Machine-learning estimates, not calculations

Task: estimate the ML-predicted r²SCAN+rVV10 result for Pbam Y4C5(110) on P63/mmc Be(10-10).
Answer: W_sep 2.32 J/m^2

Q: What does ML-predicted r²SCAN+rVV10 give for Pm-3m HoMg(110) on Fd-3m LaPt2(110)?
A: The W_sep is 2.97 J/m^2.

Task: estimate the ML-predicted r²SCAN+rVV10 result for cubic CoAl(110) on cubic LuMg(100).
Answer: W_sep 3.25 J/m^2

Task: estimate the ML-predicted r²SCAN+rVV10 result for monoclinic Ga2Se3(010) on monoclinic CaGa4O7(110).
Answer: W_sep 1.18 J/m^2